Values estimated by a neural network for known or invented materials (not first-principles results):

Q: What does ML-r2SCAN+rVV10 give for the trigonal Pr₂O₃ (011̄1)/cubic PbTe (100) interface (remark: this method failed a lab check)?
A: The work of separation is 0.57 J/m².

Task: estimate the ML-r2SCAN result for Tm₃Si₆B₁₂Mo₂Ru₂ in P4₂/mmc (remark: 4f levels left out).
Answer: estimated band gap 0.00 eV

Task: estimate the ML-r2SCAN result for YMgInGe2 in P3m1.
Answer: shear modulus 44.1 GPa

Q: What does ML-r2SCAN give for Sc₆Ni₁₄PtSi₇ in R3m?
A: The bulk modulus is 172 GPa.

Task: estimate the ML-r2SCAN+rVV10 result for Cs3Rb2Gd5Hg5Se15 in P-6c2.
Answer: hole mass 1.23 m_e

Q: What does ML-r2SCAN give for Ga and Nb on each other's sites in Nb9Ga4C6 in P-31m (charge: 0)?
A: The energy to exchange two nearby atoms is 3.91 eV.

Q: What does ML-r2SCAN give for Ba and Zn on each other's sites in BaZn(SeO3)2 in P21/c (charge: 0)?
A: The energy to exchange two nearby atoms is 2.52 eV.

Q: What does ML-r2SCAN give for a-Se₅₅Te₁₇Ge₁₆Ga₁₂ (remark: a learned potential made the glass)?
A: The static dielectric constant is 12.9.

Q: What does ML-r2SCAN give for Rh6Cu5Ga in Cmmm?
A: The plasma frequency is 4.84 eV.

Task: estimate the ML-r2SCAN+rVV10 result for Pm-3m SrTiO3(100) on F-43m CdTe(110) (remark: this method failed a lab check).
Answer: work of separation 0.38 J/m²

Task: estimate the ML-r2SCAN+rVV10 result for a-La₀.₉Hf₀.₀₆Si₀.₀₄O₁.₁₇N₀.₂₆ (remark: a learned potential made the glass).
Answer: formation energy -3.22 eV/atom

Q: What does ML-r2SCAN give for KZr₂SeN₂ in P3m1?
A: The estimated band gap is 0.00 eV.

Q: What does ML-r2SCAN with HSE06's shift give for a-Si₀.₅₈Ca₀.₄₂O₀.₆₈N₀.₆ (remark: a learned potential made the glass; this method failed a lab check)?
A: The estimated Tauc gap is 4.86 eV.

Task: estimate the ML-r2SCAN result for Ba₃LaHf₂Zr₂O₁₂ in R3̄.
Answer: bulk modulus 167 GPa

Q: What does ML-r2SCAN+rVV10 give for a two-layer Ca₃Cu₂O₄Cl₂ slab (remark: this method failed a lab check)?
A: The work of separation is 0.323 J/m².

Task: estimate the ML-DD-RSH-CAM result for substitutional Zr on the Y site (ZrY) in Y₃CuGeSe₇ in P6₃ (remark: further charges may be stable).
Answer: transition level above valence band (+1/0) 1.83 eV

Q: What does ML-RPBE give for a (101)-oriented surface of PrSc₂Cu₃ in Imm2?
A: The adsorption energy of OH by RPBE is -2.09 eV.

Q: What does ML-HSE06 give for an interstitial H atom (Hᵢ) in cubic boron nitride (remark: further charges may be stable)?
A: The transition level above valence band (0/-1) is 4.18 eV.

Task: estimate the ML-r2SCAN with HSE06's shift result for a-In₄₈Se₃₅Hf₁₇ (remark: a learned potential made the glass; this method failed a lab check).
Answer: estimated Tauc gap 1.09 eV

Q: What does ML-r2SCAN+rVV10 with HSE06 band edges give for Pnma IrSi(101) on R3m InSe(0001) (remark: this method failed a lab check)?
A: The electron barrier is 0.06 eV.

Q: What does ML-r2SCAN+rVV10 on a learned potential's paths give for Sc vacancy (V_Sc) diffusion in NaMgScTeSe₂ in R3̄m (ion charge: 1, path: the easiest)?
A: The migration barrier is 1.53 eV.

Q: What does ML-r2SCAN+rVV10 give for Ga₂CuAuCl₈ in P1?
A: The hole mass is 15.9 m_e.

Task: estimate the ML-HSE06 + spin-orbit coupling result for In0.5Ga0.5P/In0.4375Al0.5625As on Al0.375Ga0.625As(001) (remark: this method failed a lab check).
Answer: electron barrier from the first layer into the second 0.03 eV

Q: What does an ML model of a dielectric-dependent hybrid + spin-orbit coupling give for the BaₓPb₁₋ₓTiO₃ (x = 0.5)/La₀.₅Bi₀.₅Al₀.₂₅Sc₀.₇₅O₃ interface on a (001) GdScO₃ substrate (remark: this method failed a lab check)?
A: The hole barrier from the first layer into the second is 0.00 eV.

Task: estimate the ML model of a learned potential result for a-S₈₂Ge₁₈.
Answer: density 2.22 g/cm³

Q: What does ML-r2SCAN give for an isolated Cu impurity in elemental tin in I4₁/amd?
A: The heat of solution from its element is 0.75 eV.

Q: What does ML-r2SCAN give for a (110)-oriented surface of Ca₂Ga₇Ge in P4̄m2?
A: The work function is 3.84 eV.

Task: estimate the ML-r2SCAN+rVV10 result for a-HfO₂–La₂O₃–Y₂O₃–SiO₂ (58.7 mol% HfO₂, 20.7 mol% La₂O₃, 12.7 mol% Y₂O₃, 8 mol% SiO₂) (remark: a learned potential made the glass).
Answer: density 7.21 g/cm³

Task: estimate the ML-r2SCAN result for crystalline TiAlN2 on amorphous HfO2 (remark: a learned potential made the glass; this method failed a lab check).
Answer: effective work function 3.50 eV

Q: What does ML-r2SCAN+rVV10 give for the ZrSiTe–single-layer Sb₂Te₃ interface?
A: The unrelaxed work of separation is 0.28 J/m².

Q: What does ML-r2SCAN give for the interface between crystalline AlHf and SiO₂ (remark: a learned potential made the glass; this method failed a lab check)?
A: The effective work function is 3.80 eV.

Q: What does ML-r2SCAN give for Na₂PdTe₃O₁₂ in R3̄m?
A: The hole mass is 3.6 m_e.